Estimates, from a fitted model

Columns: ML-estimated refractive index n; ML-estimated volume per atom [Å^3]; ML-estimated static permittivity; ML-estimated band-gap energy [electron volts]; ML-estimated highest Raman-active frequency [meV]
CsRbBF5 1.37 18.18 5.3 9.2 122
K3MnPCO7 1.56 14.38 7.5 4.9 183
PrGdO3 2.10 15.10 25.7 5.2 72.0
YbGdO3 2.00 13.88 20.8 4.3 75.8
LiTi2EuO6 2.22 11.06 41.9 2.8 98.8
Ca3TiO4F2 1.88 12.85 18.9 3.7 95.5
Na2Zn5Sb4 3.86 24.4 21.4 0.35 24.2
La2O2(CLi2) 2.81 15.07 29.3 1.4 91.9
TbIrO3 2.63 11.69 13.3 1.8 80.3
ZnGeSb2 3.72 28.1 16.8 0.54 29.3
BaCo2Fe(PO4)3 1.82 12.32 9.4 2.2 144
K2Zn2Se3O12 1.64 14.79 7.2 4.5 119
DyInO3 1.98 13.99 12.4 3.7 77.2
Tl3GeI5 2.86 38.6 30.5 2.0 15.2
CsErReAgSe6 2.91 27.7 12.6 0.9 34.5
Pr3BrO4 2.08 18.24 15.8 4.3 61.2
TlNbO3 (R-3) 2.29 17.15 29.3 2.8 96.0
MnO0.5832S1.5768H0.32 2.60 17.31 11.4 1.8 156
Li2MoO6Ag4 2.27 13.35 11.0 2.5 102
CaLaBiO4 2.20 15.91 34.4 3.3 76.1
Nd3AuO6 2.20 14.80 16.6 2.5 77.4
Tl2SnBr6 2.09 31.9 14.4 2.8 25.7
Rb3MnIBr6 1.81 35.6 6.6 2.4 25.9
AlGe2HO6 1.70 11.07 7.1 5.7 233